Compound	Space group	Functional	Birefringence at 589 nm
Sc5Ga3SnTe3O22	#4	ML-r2SCAN+rVV10 shifted to the HSE06 gap	0.07
Ba2Ca2In9BiO19	#12	ML-r2SCAN shifted to the HSE06 gap	0.03
Rb2NiTe2	#72	ML-r2SCAN shifted to the HSE06 gap	1.0
BaPuNb3IrO14	#1	ML-r2SCAN shifted to the HSE06 gap	0.3